Calculated results with some random noise added

compound	system	functional	remark	binding energy (attraction positive) for C_Si(0) + Cl_C(+3) → C_Si–Cl_C(+3) [eV]
4H-SiC	C-on-Si substitution and the Cl_C substitutional defect side by side	approximate HSE06	C_Si–Cl_C can rearrange into a lower defect	1.78